Predictions of a model fitted to DFT (not simulated directly)

Within an ML model of a learned potential, Te32.6La3.6O49.7N14 glass is found to have a mass density (ρ) of 4.88 g/cm^3.
Si25.6La10.4O58.2N5.8 glass was studied in an ML model of a learned potential, where its mass density (ρ) equals 3.63 g/cm^3.
Within an ML model of a learned potential, Si20.1Ta7.6Al2.6La2.6O67.1 glass is found to have a mass density (ρ) of 3.70 g/cm^3.
Mg15.9Ge12.2Al10.2Y2.4O59.3 glass was studied in an ML model of a learned potential, where its mass density (ρ) equals 3.45 g/cm^3.